Estimates, from a fitted model

# ML-estimated band gap [eV]; ML-estimated elastic modulus [gigapascals]; ML-estimated formation enthalpy [eV/atom]; ML-estimated volume per atom [Å³]
MgIBr: 5.29 25.7 -1.5 31.0
K₃TlB₈O₁₄: 4.20 50 -2.5 12.99
PrSi₆S₁₂: 3.05 42.4 -1.0 23.0
Zn0.7Zr0.3S: 1.72 66 -1.3 20.5
Al₀.₄In₀.₆N: 2.38 203 -0.68 13.14
Ag₂Bi₂S₃Au₂Cl₈: 1.85 24.3 -0.58 25.2
Na₂CuAsS₃ (space group P2₁/c): 2.01 35.3 -0.73 21.4
In₀.₉₄Cs₀.₀₆Sb₂Se₄Br: 1.39 33.0 -0.44 28.0
VMg₂N₃ (space group P6₃mc): 2.54 158 -1.1 11.89
Cd₃SO₆: 4.07 71 -1.5 13.28
Cs0.3Rb0.7Cl: 8.15 20.3 -2.3 36.3
In0.31Ga1.69ZnSe4: 2.34 65 -0.78 24.3
BaLi2Ta2O7: 3.82 182 -3.0 12.18
CsMnPtO₃F: 1.98 72 -1.7 16.51
Sr2SmInTe5: 1.40 44.8 -1.4 33.8
KMg₂Sb₂N₃O₁₂: 3.51 72 -1.3 12.98
Ba₄La₂N₄O: 1.33 68 -1.4 22.7
CdP₂Zn₂: 1.07 81 -0.30 18.86
Cu₁.₉₉Zn₀.₉₂₇Cd₀.₁₀₃Sn₀.₉₉Se₄: 1.02 65 -0.49 23.1
YSO: 2.65 121 -2.9 17.21
Ca₂YTi₄Si₄N₁₃: 2.50 246 -1.5 11.73
Rb₀.₈Cs₀.₂TiPO₅: 3.35 136 -2.9 14.10
Si3.92Ca0.08P4Ru: 1.85 194 -0.46 16.74
RbSrPO₄: 7.44 76 -3.0 14.86
Y₂TiSiO₇: 3.76 219 -3.6 11.84
CuS0.53O0.47: 1.30 53 -0.45 14.21
Ba₂B₂Se₅: 2.67 33.1 -1.2 27.3
InAg5Se4: 0.85 37.3 -0.26 22.6
Cu₂ZnSn₀.₆₈Si₀.₃₂S₄: 1.79 82 -0.62 19.37
Cd3In4Se8S: 1.79 41.4 -0.69 27.8
Ca₂As₂O₇: 5.12 116 -2.4 13.39
OsBi₂O₅: 0.60 128 -1.2 14.10